A fitted model's guesses for possibly hypothetical materials (not calculations):

With ML-PBEsol, we obtain for AgCuS₄ (P2₁) a shear modulus of 23 GPa.